Surrogate-model predictions

## m-HfO2, interstitial C next to interstitial Li
surrogate HSE06 results
energy lowering upon pairing, C_i(+2) + Li_i(+1) → C_i–Li_i(+3): -0.06 eV

## wurtzite GaN, 1NN complex of F at an interstitial site with a single S atom replacing N
ML-HSE06 results
binding energy (positive if they attract) (Fermi level at mid-gap): 0.67 eV

## monoclinic ZrO2 (P21/c), nearest-neighbor pair of a N interstitial and a C interstitial
ML-estimated HSE06 results
defect-pair binding energy for C_i(+4) + N_i(-1) → C_i–N_i(+3): 2.41 eV

## α-Al2O3, nearest-neighbor pair of silicon replacing an aluminum atom and lithium replacing an aluminum atom
ML-predicted HSE06 results
reaction energy gain for Li_Al(-1) + Si_Al(+1) → Li_Al–Si_Al(0): 0.79 eV

## Hf0.5Zr0.5O2 in hafnia's polar orthorhombic form, with Hf and Zr in alternate (001) planes, 1NN complex of a single La atom replacing Zr with the Re_Zr substitutional defect
ML-predicted HSE06 results
fixed-charge binding energy for La_Zr(-1) + Re_Zr(0) → La_Zr–Re_Zr(-1): 0.15 eV

## silicon, Re replacing a Si atom next to a N_i interstitial
estimated HSE06 results
charge-conserving binding energy for Re_Si(+1) + N_i(-1) → Re_Si–N_i(0): 1.6 eV

## hexagonal La2O3, first-neighbour pair formed by Ga substituting for O and the Be_i defect
estimated HSE06 results
association energy for Ga_O(-2) + Be_i(+2) → Ga_O–Be_i(0): 1.45 eV

## 4H-SiC, Ga at a Si site beside substitutional As on the C sublattice
surrogate HSE06 results
complex binding energy, As_C(+1) + Ga_Si(-1) → As_C–Ga_Si(0): 0.56 eV

## α-SnO (P4/nmm), Mo_Sn-Nb_Sn pair
surrogate HSE06 results
fixed-charge binding energy for Mo_Sn(+1) + Nb_Sn(+1) → Mo_Sn–Nb_Sn(+2): -0.15 eV

## alpha-quartz SiO2, complex of Y in place of one Si atom and a Cu interstitial
ML-estimated HSE06 results
neutral binding energy: 6.18 eV

## crystalline InGaZnO4, with Ga and Zn ordered in rows, substitutional calcium on the indium sublattice next to a Li_Zn substitution
ML-HSE06 results
binding energy (positive if they attract) (Ca_In(-1) + Li_Zn(0) → Ca_In–Li_Zn(-1)): 0.16 eV

## zinc-blende CdTe (F-43m), one P atom in place of a host Te atom in the first coordination shell of a single Co interstitial
ML-predicted HSE06 results
binding energy (positive if they attract) (P_Te(-1) + Co_i(+1) → P_Te–Co_i(0)): 0.58 eV

## beta-Ga2O3, nearest-neighbor pair of substitutional Zn on the Ga sublattice and a Cu_Ga substitution
ML-estimated HSE06 results
binding energy with the Fermi level at the conduction band's bottom: -0.69 eV

## wurtzite AlN, nearest-neighbour configuration of a single Si atom replacing Al and substitutional Cd on the Al site
ML-HSE06 results
binding energy for Cd_Al(0) + Si_Al(+1) → Cd_Al–Si_Al(+1): 0.24 eV

## rutile TiO2 (P42/mnm), one Te atom in place of a host O atom and substitutional F on the O site side by side
ML-predicted HSE06 results
binding energy of the complex formed via F_O(+1) + Te_O(+6) + h⁺ → F_O–Te_O(+8): -0.08 eV

## 2H-MoS2 (P63/mmc), Cl atom at an interstitial site beside Te substituting for S
ML-HSE06 results
neutral binding energy: 0.04 eV